Surrogate-model predictions

Formula & Functional & Ideal work of separation [J m-2] \\
\hline
HfIr$_3$(100)/hexagonal YSi$_2$(10$\bar{1}$0) & ML-estimated r2SCAN+rVV10 & 6.74 \\
MgPd(110)/Zr$_5$Si$_3$(10$\bar{1}$0) & ML-estimated r2SCAN+rVV10 & 3.11 \\